# Predictions of a model fitted to DFT for known or invented materials (not simulated directly)

ML-r2SCAN+rVV10 predicts that Rb3TaS4 (Pnma) (at 300 K) has a percentage contribution of four-phonon processes to the scattering of heat-carrying phonons of 25.

ML-r2SCAN+rVV10 gives monoclinic Mg27TiTe24S8 (Pc) (at 300 kelvin) a percentage contribution of four-phonon processes to the scattering of heat-carrying phonons of 11.